Machine-learning estimates, not calculations

zirconia(001) [P42/nmc]/Bi2OS2(001) [P4/nmm] was studied in ML-estimated r²SCAN+rVV10, where its work of separation equals 0.4 J m⁻².
Within ML-estimated r²SCAN+rVV10, molybdenum diboride (01-12) [R-3m]/iron(100) [Im-3m] is found to have a work of separation of 3.9 J m⁻².
Fm-3m HfN(100) on Fm-3m ZrC(100) was studied in ML-estimated r²SCAN+rVV10, where its work of separation equals 4.5 J m⁻².
Within ML-estimated r²SCAN+rVV10, Bi4Se3(0001) [R-3m]/cobalt monosilicide (100) [P213] is found to have a work of separation of 0.9 J m⁻².